These calculated values have been blurred a little, so none is exact

## monoclinic ZrO2, complex of a single O vacancy and the O monovacancy at nearest-neighbour separation
approximate HSE06 results
neutral-state association energy: 0.72 eV

## zinc-blende ZnTe, P in place of one Te atom paired with P at a Te site
approximate HSE06 results
ε(0/-2) − E_V: 0.13 eV

## crystalline InGaZnO4, with Ga and Zn ordered in rows, complex of substitutional fluorine on the oxygen sublattice and nitrogen in place of one oxygen atom
approximate HSE06 results
binding energy at E_F = mid-gap: 0.26 eV

## hexagonal La2O3, F on O's site next to Zr on La's site
approximate HSE06 results
binding energy at E_F = mid-gap: 0.21 eV

## bixbyite In2O3 (space group Ia-3), first-neighbour pair formed by the N-on-O substitution and substitutional Hf on the In site
approximate HSE06 results
remark: Hf_In–N_O(+5) has rearranged away from the named sites; Hf_In–N_O(+5) may not be converged; Hf_In–N_O(+3) has rearranged away from the named sites
location of ε(+5/+3) above the valence band edge: 1.38 eV

## 4H-SiC, 1NN complex of one Ti atom in place of a host Si atom with the C vacancy
approximate HSE06 results
energy released by the reaction Ti_Si(0) + v_C(-2) → Ti_Si–v_C(-2): 3.2 eV

## zinc-blende GaAs, As_Ga-Te_As complex
approximate HSE06 results
thermodynamic +1/0 level above the valence band: 1.19 eV

## β-Ga2O3, Zn at a site normally held by Ga and N on the O sublattice on neighbouring sites
approximate HSE06 results
fixed-charge binding energy for N_O(+4) + Zn_Ga(-1) → N_O–Zn_Ga(+3): 1.4 eV

## SiGe, ordered as zinc blende (the real alloy is random), complex of C on the Si site and a Sn_Ge substitution
approximate HSE06 results
remark: C_Si–Sn_Ge(0) can rearrange into a lower defect; C_Si(0) can rearrange into a lower defect; Sn_Ge(0) can rearrange into a lower defect
binding energy (positive if they attract) (C_Si(0) + Sn_Ge(0) → C_Si–Sn_Ge(0)): 0.47 eV

## θ-Al2O3, diffusing Zr interstitials carrying total charge +2
approximate HSE06 results
activation energy for migration (along [0 0 1]): 1.54 eV

## C (space group Fd-3m), vacant C site directly beside a single B atom replacing C
approximate HSE06 results
energy of the 0/-1 transition above the valence band top: 2.42 eV

## monoclinic HfO2 (space group P21/c), Ba_Hf substitution paired with an O vacancy
approximate HSE06 results
binding energy of the pair in charge state -3: 0.67 eV

## TiO2, interstitial Pd atoms in charge state +2, anatase
approximate HSE06 results
migration barrier (in all three dimensions): 1.18 eV

## wurtzite GaN (space group P63mc), Ge_Ga-N_i pair
approximate HSE06 results
binding energy of the neutral pair: 2.04 eV

## 2H-WS2 (space group P63/mmc), Nb substituting for W next to the N-on-S substitution
approximate HSE06 results
binding energy (positive if they attract) (between neutral defects): 0.75 eV

## wurtzite ZnO, nearest-neighbor pair of a V_O vacancy and lithium substituting for zinc
approximate HSE06 results
remark: Li_Zn probably holds its hole too weakly here
pair binding energy for a Fermi level at mid-gap: 1.6 eV

## YF3 (space group Pnma), migration of interstitial Hf, orthorhombic, charge +2
approximate r2SCAN results
remark: At the highest saddle the closed shell isn't the lowest electronic state
long-range migration barrier (along [0 1 0]): 1.3 eV

## silicon, +2 state of the Sn interstitial
approximate r2SCAN results
migration barrier (in all three dimensions): 1.47 eV

## tetragonal SnO, In on Sn's site next to a vacancy of Sn
approximate HSE06 results
binding energy (positive if they attract) (Fermi level at the conduction band's bottom): -0.07 eV

## germanium, As on Ge's site next to B on Ge's site
approximate HSE06 results
binding energy (positive if they attract) (As_Ge(+1) + B_Ge(-1) → As_Ge–B_Ge(0)): 0 eV

## wurtzite AlN, O on N's site next to a vacancy of N
approximate HSE06 results
0/-1 transition level relative to the CBM (downward): 0.14 eV

## SnO2 (space group P42/mnm), Y on Sn moving with a neighbouring V_Sn [-5], rutile
approximate HSE06 results
remark: r2SCAN's barrier changed by -0.40 eV from the smaller supercell to the larger, so it may not be converged in the cell's size; The guest and the vacancy have formal charges of one sign, so they may repel, and be kept together only by the definition
activation energy for migration (in all three dimensions): 2.13 eV

## α-quartz GeO2 (space group P3121), complex of P replacing a Ge atom and a V_Ge vacancy
approximate HSE06 results
remark: the host may rearrange around P_Ge–v_Ge(+1); the host may rearrange around P_Ge–v_Ge(0); P_Ge–v_Ge can rearrange into a lower defect
thermodynamic +1/0 level above the valence band: 3.12 eV

## InP, interstitial O, q = 0, zinc-blende
approximate r2SCAN results
migration barrier (in all three dimensions): 2.66 eV

## 2H-MoS2, substitutional Cl on the S site adjacent to C on the S sublattice
approximate HSE06 results
complex binding energy for total charge 0: 0.48 eV

## beta-Si3N4, Si at a site normally held by N in the first coordination shell of the Ti-on-Si substitution
approximate HSE06 results
+3/+2 level below the conduction band minimum: 4.11 eV

## alpha-quartz SiO2 (space group P3221), complex of the oxygen vacancy and a vacant oxygen site
approximate HSE06 results
binding energy (positive if they attract) (v_O(-1) + v_O(0) → v_O–v_O(-1)): 1.14 eV

## bulk hexagonal BN, Be_B substitution paired with a vacancy on the nitrogen site
approximate HSE06 results
E(+2/0) − E_VBM: 0.48 eV

## HfZrO4 (space group Pc), nearest-neighbor pair of interstitial H and a La_Zr substitution, an ordered alloy
approximate HSE06 results
remark: the host may rearrange around La_Zr–H_i(+2); the host may rearrange around La_Zr(+2)
binding energy for E_F pinned at the host's own trapped hole's level: -0.1 eV

## bixbyite Y2O3, nearest-neighbor pair of a vacant Y site and a Hf_Y substitution
approximate HSE06 results
remark: the host may rearrange around Hf_Y–v_Y(+1)
ε(+1/-2) referenced to the valence band edge: 1.51 eV